Learned estimates of DFT results (not calculations).

## Ni2BeSi (P-62m)
ML-r2SCAN results
free-carrier plasma frequency: 5.4 eV

## NiNb2S6 (C2/m)
ML-r2SCAN+rVV10 results
incompressibility: 46 GPa